Estimated by a model fitted to DFT

crystal & method & remark & work of separation [J m-2] \\
\hline
fcc Cu(111) deposited on tetragonal SrAu2O4(110) & ML-predicted r²SCAN+rVV10 & this method failed a lab check: work of separation & 2.57 \\
orthorhombic Pd3S(001) deposited on antiperovskite K3AuO(110) & ML-predicted r²SCAN+rVV10 & this method failed a lab check: work of separation & 1.49 \\
marcasite-type NiSb2(101) deposited on C15 LuIr2(111) & ML-predicted r²SCAN+rVV10 & - & 2.48 \\
Fd-3m YRh2(100) on C2/m TaSb2(10-1) & ML-predicted r²SCAN+rVV10 & - & 2.27 \\
tetragonal Nb3B2(100) deposited on chalcopyrite AgGaTe2(101) & ML-predicted r²SCAN+rVV10 & this method failed a lab check: work of separation & 2.44 \\
orthorhombic Ti6Ge5(110) deposited on orthorhombic Fe3C(010) & ML-predicted r²SCAN+rVV10 & - & 4.06 \\
β-W(100) deposited on orthorhombic FeB(210) & ML-predicted r²SCAN+rVV10 & - & 4.68 \\
bcc Cr(100) deposited on hexagonal ZrNi3(10-10) & ML-predicted r²SCAN+rVV10 & - & 3.77 \\